Estimates only: a machine-learned model predicted what each named method would give, and no value below is a calculation or measurement. Some random noise has been added.

ML-estimated r2SCAN+rVV10 puts the relaxed film-substrate work of separation for LaAlO3(10-10) (rhombohedral perovskite structure) covered first with a sheet density of 1.4e15 H atoms per cm² and then with Mo(110) (remark: this method failed a lab check: a work of adhesion's change between two substrates) at 1.3 J/m2.
Property: film-substrate work of separation (including relaxation, with the impurity remaining on the surface where it is more stable); system: an interface holding 1.1e15 atoms/cm² of F between V(110) and fluorite-type PbF2(111) (remark: not checked against measurements); ML-estimated r2SCAN value: 0.6 J/m2.
Result for NiAl(110) on FeB-type TiB(101) with 1.0e15 B atoms per square centimetre trapped beneath the film (remark: this method has passed no lab check, and failed one on pairs that react), ML-estimated r2SCAN+rVV10 level, relaxed adhesion energy (work per area to split the interface, minimized over which surface keeps the impurity): 3.44 J/m2.
For the Ir(001)-on-ZrO2(-111) (baddeleyite structure) interface carrying a sheet density of 7.9e14 S atoms per cm² (remark: not checked against measurements), we find the ML-estimated r2SCAN work of separation (relaxed separated slabs minus the joined interface, per unit area, with the impurity on its preferred side) to be 0.13 J/m2.
If ML-estimated r2SCAN+rVV10 is used for GaN(10-10) (wurtzite structure) coated with Ir(111), with P at a dose of 1.4e15 cm^-2 at the boundary (remark: this method failed its lab check), the resulting work of adhesion (energy per area to part the interface into relaxed surfaces, leaving the impurity where the energy is lower) is 1.28 J/m².
